Machine-learning estimates for possibly hypothetical materials

Calculations on a Cl dopant on an O site in Sc2GeO5 (space group Cmc2_1) (defect formation energy minimized over growth conditions) with ML-r2SCAN with HSE06 band edges (remark: further charges may be stable) yield a formation energy with Fermi level in mid gap of 1.30 eV.
Calculations on an interstitial H atom in VMn2SbO6 (space group R3m) with an ML model of the study of a defect (r2SCAN, against HSE06's band edges) (remark: further charges may be stable) yield a defect's formation energy in mid-gap, under the growth that favours it of 0.97 eV.
Calculations on a native Te interstitial in sodium indium telluride (Na5InTe3) (space group Pnma) (defect formation energy minimized over growth conditions) with ML-r2SCAN+rVV10 with HSE06 band edges (remark: further charges may be stable) yield a formation energy with Fermi level in mid gap of 1.16 eV.
Calculations on a Sm dopant on a Nd site in Ru2NdKSe6O16 (space group Cmmm) (defect formation energy minimized over growth conditions) with ML-r2SCAN with HSE06 band edges (remark: further charges may be stable) yield a formation energy with Fermi level in mid gap of 0.09 eV.
With ML-r2SCAN with HSE06 band edges, we obtain for a native Hg interstitial in mercury beryllium telluride (Hg3Be4Te7) (space group C2) (defect formation energy minimized over growth conditions) (remark: further charges may be stable) a formation energy with Fermi level in mid gap of 2.33 eV.
Calculations on a F dopant on a S site in bismuth magnesium aluminum sulfide (BiMgAlS4) (space group P4/nnc) (defect formation energy minimized over growth conditions) with ML-r2SCAN+rVV10 with HSE06 band edges (remark: further charges may be stable) yield a formation energy with Fermi level in mid gap of 0.50 eV.
With ML-r2SCAN with HSE06 band edges, we obtain for a Zr dopant on an Y site in SnYSbO6 (space group P-31c) (defect formation energy minimized over growth conditions) (remark: further charges may be stable) a formation energy with Fermi level in mid gap of 0.01 eV.
With ML-r2SCAN with HSE06 band edges, we obtain for a Rb dopant on a Ra site in radium iron oxide (Ra3Fe2O6) (space group I4/mmm) (defect formation energy minimized over growth conditions) (remark: further charges may be stable) a formation energy with Fermi level in mid gap of 0.17 eV.
With ML-r2SCAN with HSE06 band edges, we obtain for Na on the Ag site in sodium silver oxide (NaAg3O2) (space group Ibam) (defect formation energy minimized over growth conditions) (remark: further charges may be stable) a formation energy with Fermi level in mid gap of 0.37 eV.
With ML-r2SCAN with HSE06 band edges, we obtain for an interstitial Cl atom in Sr2TeF2 (space group I4/mmm) (defect formation energy minimized over growth conditions) (remark: further charges may be stable) a formation energy with Fermi level in mid gap of 2.03 eV.
With ML-r2SCAN with HSE06 band edges, we obtain for O vacancy in SrSeO4 (space group Pbcn) (in the growth that favours it most) (remark: further charges may be stable) a formation energy with Fermi level in mid gap of 0.68 eV.
With ML-r2SCAN+rVV10 with HSE06 band edges, we obtain for a Br dopant on a Se site in AlCuSiSe4 (space group I-4) (defect formation energy minimized over growth conditions) (remark: further charges may be stable) a formation energy with Fermi level in mid gap of 1.55 eV.
With an ML model of the study of a defect (r2SCAN, against HSE06's band edges), we obtain for a Cu dopant on a Ga site in ordered Ga0.25Al0.75P (space group P-43m) (remark: further charges may be stable) a defect's formation energy in mid-gap, under the growth that favours it of 1.48 eV.
Calculations on a Ca monovacancy in calcium hafnium tin sulfide (CaHf8Sn7S24) (space group Pm) (defect formation energy minimized over growth conditions) with ML-r2SCAN+rVV10 with HSE06 band edges (remark: further charges may be stable) yield a formation energy with Fermi level in mid gap of 0.51 eV.
Calculations on a Co dopant on an Al site in Al7Hg2Ge3BiSe7 (space group I-4) (defect formation energy minimized over growth conditions) with ML-r2SCAN+rVV10 with HSE06 band edges (remark: further charges may be stable) yield a formation energy with Fermi level in mid gap of 2.37 eV.
Calculations on an interstitial H atom in lutetium tantalum oxide (LuTa3O9) (space group P2_1/m) with an ML model of the study of a defect (r2SCAN, against HSE06's band edges, with one trapped carrier's self-interaction removed) (remark: further charges may be stable) yield a defect's formation energy in mid-gap, under the growth that favours it of -0.23 eV.
Calculations on an O monovacancy in thulium gallium cobalt oxide (Tm2Ga7Co7O24) (space group P-1) (defect formation energy minimized over growth conditions) with ML-r2SCAN with HSE06 band edges (remark: further charges may be stable) yield a formation energy with Fermi level in mid gap of 1.67 eV.
Calculations on a Fe dopant on a Mg site in magnesium boronitride (space group P4/mmm) with an ML model of the study of a defect (r2SCAN, against HSE06's band edges, with one trapped carrier's self-interaction removed) (remark: further charges may be stable) yield a defect's formation energy in mid-gap, under the growth that favours it of 0.76 eV.
Calculations on Al on the In site in Al4In2AsP5 (space group Cm) (defect formation energy minimized over growth conditions) with ML-r2SCAN+rVV10 with HSE06 band edges (remark: further charges may be stable) yield a formation energy with Fermi level in mid gap of -0.04 eV.
With an ML model of the study of a defect (r2SCAN, against HSE06's band edges), we obtain for an interstitial H atom in Nd3Si2O8Cl (space group Pnma) (remark: further charges may be stable) a defect's formation energy in mid-gap, under the growth that favours it of 1.21 eV.
Calculations on Ti on Y's site in YCuSe2 (space group C2/m) (in the growth that favours it most) with ML-r2SCAN with HSE06 band edges (remark: further charges may be stable) yield a formation energy with Fermi level in mid gap of 0.93 eV.
Calculations on a P dopant on a S site in C34H28S2 (space group P-1) with an ML model of the study of a defect (r2SCAN, against HSE06's band edges, with one trapped carrier's self-interaction removed) (remark: further charges may be stable) yield a defect's formation energy in mid-gap, under the growth that favours it of 1.78 eV.
With ML-r2SCAN with HSE06 band edges, we obtain for Cl on O's site in Sr2Zr3O8 (space group C2/m) (in the growth that favours it most) (remark: further charges may be stable) a formation energy with Fermi level in mid gap of -0.50 eV.
Calculations on a F dopant on an O site in CrKTeO6 (space group P312) (defect formation energy minimized over growth conditions) with ML-r2SCAN with HSE06 band edges (remark: further charges may be stable) yield a formation energy with Fermi level in mid gap of 0.46 eV.